Machine-learning estimates for possibly hypothetical materials

ML-r2SCAN with HSE06 band edges gives LaOs<sub>2</sub> on GaN(000-1) (remark: this method failed a lab check) an electron barrier height of 1.44 eV.

ML-r2SCAN with HSE06 band edges predicts that Ru<sub>2</sub>P on InAlP<sub>2</sub>(110) (remark: this method failed a lab check) has an electron barrier height of 0.94 eV.

ML-r2SCAN with HSE06 band edges predicts that Rh<sub>2</sub>Si on AlGaN<sub>2</sub>(000-1) (remark: this method failed a lab check) has an electron barrier height of 2.04 eV.

ML-r2SCAN with HSE06 band edges gives PtGa<sub>2</sub> on 6H-SiC(000-1) (remark: this method failed a lab check) an electron barrier height of 1.22 eV.

ML-r2SCAN with HSE06 band edges predicts that Zr2Ga on Si(001) (remark: this method failed a lab check) has an electron barrier height of 0.24 eV.

ML-r2SCAN with HSE06 band edges predicts that YIr on ZnO(10-10) (remark: this method failed a lab check) has an electron barrier height of -0.25 eV.

ML-r2SCAN with HSE06 band edges gives Y<sub>3</sub>Ge<sub>5</sub> on diamond(100) (remark: this method failed a lab check) an electron barrier height of 4.40 eV.

ML-r2SCAN with HSE06 band edges gives AuGa on 3C-SiC(100) (remark: this method failed a lab check) an electron barrier height of 0.45 eV.

ML-r2SCAN with HSE06 band edges gives Pt<sub>2</sub>Sn<sub>3</sub> on SiGe(100) (remark: this method failed a lab check) an electron barrier height of 0.84 eV.

ML-r2SCAN with HSE06 band edges predicts that Cu2Sb on F-terminated diamond(110) (remark: this method failed a lab check) has an electron barrier height of 0.88 eV.

ML-r2SCAN with HSE06 band edges predicts that ZrZn<sub>2</sub> on 6H-SiC(0001) (remark: this method failed a lab check) has an electron barrier height of 0.75 eV.

ML-r2SCAN with HSE06 band edges predicts that PdSn on AlGaN2(0001) (remark: this method failed a lab check) has an electron barrier height of 1.73 eV.

ML-r2SCAN with HSE06 band edges predicts that Hf<sub>2</sub>Cu on Ge(111) (remark: this method failed a lab check) has an electron barrier height of 0.47 eV.

ML-r2SCAN with HSE06 band edges gives YAg on GaSb(100) (remark: this method failed a lab check) an electron barrier height of 0.07 eV.

ML-r2SCAN with HSE06 band edges predicts that MgIn on Si(100), with Te segregation (remark: this method failed a lab check) has an electron barrier height of 0.33 eV.

ML-r2SCAN with HSE06 band edges predicts that ZrVSi on AlN(10-10) (remark: this method failed a lab check) has an electron barrier height of 2.54 eV.

ML-r2SCAN with HSE06 band edges gives Fe<sub>3</sub>Ge on ZnTe(001) (remark: this method failed a lab check) an electron barrier height of 1.31 eV.

ML-r2SCAN with HSE06 band edges gives ScH<sub>2</sub> on diamond(110) (remark: this method failed a lab check) an electron barrier height of 4.31 eV.

ML-r2SCAN with HSE06 band edges gives AgZn on ZnTe(110) (remark: this method failed a lab check) an electron barrier height of 1.19 eV.

ML-r2SCAN with HSE06 band edges gives W<sub>2</sub>B on ZnO(10-10) (remark: this method failed a lab check) an electron barrier height of -0.10 eV.

ML-r2SCAN with HSE06 band edges gives HfSi on AlGaN<sub>2</sub>(0001) (remark: this method failed a lab check) an electron barrier height of 1.37 eV.

ML-r2SCAN with HSE06 band edges predicts that Cr<sub>3</sub>Ga on InGaP<sub>2</sub>(110) (remark: this method failed a lab check) has an electron barrier height of 0.74 eV.

ML-r2SCAN with HSE06 band edges predicts that ZrRh<sub>3</sub> on AlGaN<sub>2</sub>(000-1) (remark: this method failed a lab check) has an electron barrier height of 1.96 eV.

ML-r2SCAN with HSE06 band edges gives TaSn<sub>2</sub> on β-Ga<sub>2</sub>O<sub>3</sub>(010) (remark: this method failed a lab check) an electron barrier height of 0.50 eV.